Estimates, from a fitted model

# ML-estimated incompressibility [GPa]; ML-estimated volume per atom V₀ [Å³/atom]; ML-estimated melting point [K]; ML-estimated formation enthalpy [eV atom⁻¹]; ML-estimated Debye θ [K]
IrF: 115 13.7 1202 -0.50 224
HfSb: 103 23 1971 -0.73 254
GaP3O: 37.6 19.2 1056 -0.76 353
InS0.02Te0.98 (I4/mcm): 28.2 31 957 -0.37 166
In2Pt2O7: 235 11.4 1700 -1.2 420
F2: 4.01 15.2 78.0 -0.22 157
orthorhombic V3Sb6O16 (Pnma, no. 62): 37.8 14.5 1217 -1.9 312
SrAs6: 31.7 26 905 -0.34 218
Ti3Sn0.27Ge0.73C2: 176 12.6 2397 -0.9 685
PdHO2: 104 9.3 997 -0.71 358
SrBiO2F: 57 16.9 1396 -2.5 252
Ca(GeAl3)4: 70 19.0 975 -0.17 389
MnY2O4: 143 13.9 2156 -3.4 467
Rb3Mn4Te2O12: 85 14.8 1461 -1.9 349
Ce2SiC2: 100 17.5 1924 -0.57 341
LaBi2Ru2: 87 23 1476 -0.34 188
Mn0.75Cd2.25O4: 155 12.2 1497 -1.5 359
CuZn2S3: 82 18.8 1432 -0.77 322
Sn4TeS3: 35.8 27 979 -0.44 202
MgH: 43.4 12.1 869 -0.12 564
NaTa4Ga: 139 18.3 1894 -0.08 258
trigonal YbCu2Bi2 (P-3m1, no. 164): 63 23 1024 -0.35 166
Rh0.9Mn0.1: 240 13.8 1980 -0.07 449
Mn4Ir2O: 160 13.1 1695 -0.68 343
TaZrInC: 170 16.5 2293 -0.66 377
Zn0.95Mn0.05Se: 64 23 1626 -0.8 266
CaP0.96As0.04C2O9: 38.9 15.5 811 -2.0 370
Al1.8Cr0.2O3: 223 9.3 2212 -3.3 903
Tb0.3Dy0.7: 40.1 32 1512 -0.06 173
RbCa3: 10.8 52 784 -0.01 158
Na0.3Cu1.7Sb: 61 18.6 982 -0.11 214
NaVTe2S2: 24.6 25 830 -0.71 185